ML estimates

ML-r2SCAN+rVV10 run on non-crystalline P28.2La9.4O18.1N44.3 (remark: a learned potential made the glass) finished: modulus of elasticity = 116 GPa
ML-r2SCAN run on AcCo2Sn14 (F-43m) finished: intrinsic resistivity at 300 K = 130 micro-ohm cm
ML-r2SCAN run on PtAu3 (Pm-3m), (110) surface finished: WF = 5.22 eV
ML-r2SCAN+rVV10 run on AuRuF6 (C2/m), (201) surface finished: valence band maximum below the vacuum level = 7.79 eV
ML-r2SCAN+rVV10 run on NiGa2S4 homobilayer (remark: this method failed a lab check) finished: interlayer separation energy = 0.271 J/m²
ML-r2SCAN run on AsInS3 (P21/m) finished: r2SCAN-calculated ε_inf = 8.8
ML-r2SCAN run on MgAuInS2 (P21/m), (012) surface finished: surface energy γ = 0.34 J/m²
ML-r2SCAN run on amorphous Fe54B35W11 (remark: a learned potential made the glass) finished: energy of formation from the elements = 0.02 eV per atom
ML-r2SCAN+rVV10 with HSE06 band edges run on HfS2 monolayer/Zn(0001) interface (remark: this method failed a lab check) finished: electron injection barrier = 0.27 eV
ML-r2SCAN run on Zr6AlOs (P4/mmm) finished: predicted Eg = 0.00 eV
ML-r2SCAN run on a-HfO2–crystalline BaN interface (remark: a learned potential made the glass; this method failed a lab check) finished: effective metal work function = 3.46 eV
ML-r2SCAN run on V3Si on AlGaSb2(001) finished: interfacial energy = 1.18 J/m²
ML-r2SCAN with HSE06 band edges run on NbSi2/diamond(110) Schottky contact (remark: this method failed a lab check) finished: electron injection barrier = 4.30 eV
ML-r2SCAN run on Ca2Y3Ni9Rh8 (P-6m2) finished: ωp = 3.17 eV
ML-r2SCAN+rVV10 run on amorphous Ge39Ca36B13Nb12 oxide (remark: a learned potential made the glass) finished: energy of formation from the elements = -2.53 eV per atom
ML-r2SCAN+rVV10 with HSE06 band edges run on Cd4Te3Se (Pmm2), interstitial Te (remark: further charges may be stable) finished: (+/0) CTL above the VBM = 0.27 eV
ML-r2SCAN+rVV10 run on CrCuP2Se6 homobilayer (remark: this method failed a lab check) finished: interlayer separation energy = 0.274 J/m²
ML-r2SCAN run on BaEr8Ag2Sn7Pd14 (P4/mmm) finished: bulk modulus B = 95 GPa
ML-r2SCAN+rVV10 run on non-crystalline P17.9Ga9.3Ti4.8O68.1 (remark: a learned potential made the glass) finished: volumetric mass density = 3.13 g/cm^3
ML-r2SCAN+U run on Sr7Ca2Mn3V2O20 (R-3m) finished: average electron effective mass = 5.8 m_0
ML-r2SCAN run on non-crystalline Ta13.7Si11.1Al4.1Ti2.9O68.3 (remark: a learned potential made the glass) finished: predicted gap with tail states = 3.44 eV
ML-HSE06 run on Mg3Hf4N8 (R-3m) finished: predicted Eg = 0.00 eV
ML-r2SCAN run on Ce2ZrSe5 (Pnma) finished: bulk modulus B = 68 GPa
ML-HSE06 run on Cd2AsS (P21/c) finished: ΔEf = -0.39 eV per atom